At the ML-r2SCAN+rVV10 level, AlBiCl6 (P-1) shows an equivalent Debye temperature for the first phonon frequency moment of 346 K.

At the ML-r²SCAN level, Ac2CN2S2 (C2/m) shows an equivalent Debye temperature for the first phonon frequency moment of 684 K.

According to ML-r²SCAN, SiAgF4 (I4/mcm) has an equivalent Debye temperature for the first phonon frequency moment of 641 K.

At the ML-r²SCAN level, Ru3Pd3Ba4O16 (P4/mmm) shows an equivalent Debye temperature for the first phonon frequency moment of 606 K.

According to ML-r2SCAN+U, FeSb3O6 (P21/c) has an equivalent Debye temperature for the first phonon frequency moment of 592 K.

According to ML-r²SCAN, In5Hf5Rb3H2O20 (P-1) has an equivalent Debye temperature for the first phonon frequency moment of 774 K.

At the ML-r²SCAN level, SF8 (C2/c) shows an equivalent Debye temperature for the first phonon frequency moment of 732 K.

According to ML-r²SCAN, Al9Rh2Ba (P6/mmm) has an equivalent Debye temperature for the first phonon frequency moment of 437 K.

According to ML-r²SCAN, CdSe (P63/mmc) has an equivalent Debye temperature for the first phonon frequency moment of 204 K.

At the ML-r²SCAN level, ordered GeTe0.5S0.5 (R-3m) shows an equivalent Debye temperature for the first phonon frequency moment of 227 K.

At the ML-r²SCAN level, LiTlSe2O8 (P-3) shows an equivalent Debye temperature for the first phonon frequency moment of 724 K.

At the ML-r²SCAN level, ZnCd2MgS4 (I-42m) shows an equivalent Debye temperature for the first phonon frequency moment of 386 K.

According to ML-r2SCAN+rVV10, Mn2ZnS3 (Cmc21) has an equivalent Debye temperature for the first phonon frequency moment of 397 K.

According to ML-r2SCAN+rVV10, Cu6As3PO16 (P2/m) has an equivalent Debye temperature for the first phonon frequency moment of 771 K.

At the ML-r²SCAN level, AlAcSi2 (P-3m1) shows an equivalent Debye temperature for the first phonon frequency moment of 408 K.

According to ML-r²SCAN, SnGa5La3O14 (P321) has an equivalent Debye temperature for the first phonon frequency moment of 660 K.